Surrogate-model predictions

HfO2 (space group Pca21), Mo on Hf's site next to a vacancy of Hf by surrogate hybrid DFT (HSE06) => complex binding energy for neutral defects (positive = bound) 3.55 eV
SiC (space group P63mc), Ca migration by the vacancy mechanism, 4H, on C's site, paired with a vacancy of C, charge +2 by estimated DFT (r2SCAN) => migration barrier 4.91 eV